# Learned estimates of DFT results (not first-principles results)

| Crystal | Symmetry | Case | Theory | Result |
|---|---|---|---|---|
| BaNi2As2 | P4/nmm, tetragonal | - | ML-DFT (r2SCAN) | real relative permittivity (n² − k²) at 633 nm -1.8 |
| ScTiCo4 | F-43m, cubic | - | ML-DFT (r2SCAN) | mean interband ε″ (800–2500 nm) 54.1 |
| Ga8Co14Ir7RhAu2 | C2 | - | ML-DFT (r2SCAN) | interband contribution to ε_2 at 1.5 eV 31.4 |
| SmBS3 | Pna2_1, orthorhombic | at 300 kelvin | ML-DFT (r2SCAN) | phonon frequency below which 90% of the heat is carried 100 1/cm |
| Er3Co2Ge4 | C2/m, monoclinic | - | ML-DFT (r2SCAN) | first (lowest) plasmon energy 16.5 eV |
| CdHg2Bi26MoO46 | P2_1, monoclinic | - | ML-DFT (r2SCAN) | estimated smallest direct band-gap energy E_g,dir 1.88 eV |
| Mg3CuIr2Ga3 | P-62m, hexagonal | - | ML-DFT (r2SCAN) | estimated energy gap including spin-orbit interaction 0.00 eV |
| NiRu2 | P-3m1, trigonal | - | ML-DFT (r2SCAN) | ρλ product along the best axis 4.71 ×10⁻¹⁶ Ω m² |